SiGe2SeS2O3 (R3m, #160)
functional: ML-r2SCAN+SOC
spin-splitting strength α in the conduction band: 0.0867 eV Å

In2PaNbO8 (I-4, #82)
functional: ML-r2SCAN+SOC
spin-splitting strength α in the conduction band: 0.0703 eV Å

AgBSe2 (P-1, #2)
functional: ML-r2SCAN+SOC
spin-splitting strength α in the conduction band: 0.0000 eV Å

Fr2CuBr3 (Pnma, #62)
functional: ML-r2SCAN+SOC
spin-splitting strength α in the conduction band: 0.0000 eV Å

ordered FrK0.75Na0.25Br2 (R-3m, #166)
functional: ML-r2SCAN+SOC
spin-splitting strength α in the conduction band: 0.0000 eV Å

Sr4SbAsO (Cmcm, #63)
functional: ML-r2SCAN+SOC
spin-splitting strength α in the conduction band: 0.0000 eV Å

Lu2Te4SO14 (P-1, #2)
functional: ML-r2SCAN+SOC
spin-splitting strength α in the conduction band: 0.0000 eV Å

Cs2Tl3Hg2Cl9 (Pbca, #61)
functional: ML-r2SCAN+SOC
spin-splitting strength α in the conduction band: 0.0000 eV Å